According to ML-r2SCAN+rVV10 with HSE06 band edges, Pnna GeAsSe(001) on R-3m Sr2NBr(10-14) has a valence band discontinuity ΔE_v (positive if higher in GeAsSe) of -1.14 eV.

According to ML-r2SCAN+rVV10 with HSE06 band edges, monoclinic BiSe₂ (100) on cubic CdSe (111)A has a valence band discontinuity ΔE_v (positive if higher in BiSe₂) of 0.28 eV.

At the ML-r2SCAN+rVV10 with HSE06 band edges level, I-42d MgSiAs2(001) on P63/mmc YCuO2(11-20) shows a valence band discontinuity ΔE_v (positive if higher in MgSiAs₂) of 1.39 eV.

At the ML-r2SCAN+rVV10 with HSE06 band edges level, Fm-3m Na2O(111) on P42/mnm SnO2(100), fit 2 shows a valence band discontinuity ΔE_v (positive if higher in Na₂O) of 2.60 eV.

At the ML-r2SCAN+rVV10 with HSE06 band edges level, monoclinic Nb₂O₅ (100) on monoclinic ZrS₃ (001), lattice match 2 shows a valence band discontinuity ΔE_v (positive if higher in Nb₂O₅) of -1.83 eV.

According to ML-r2SCAN+rVV10 with HSE06 band edges, P42/mnm GeO2(100) on P63/mmc MoS2(0001) has a valence band discontinuity ΔE_v (positive if higher in GeO₂) of -3.54 eV.

At the ML-r2SCAN+rVV10 with HSE06 band edges level, cubic BaF₂ (110) on hexagonal GaN (101̄0) shows a valence band discontinuity ΔE_v (positive if higher in BaF₂) of -3.91 eV.

At the ML-r2SCAN+rVV10 with HSE06 band edges level, P63mc ZnO(10-10) on P-4m2 AlInP2(100) [zincblende (110)] shows a valence band discontinuity ΔE_v (positive if higher in ZnO) of -1.71 eV.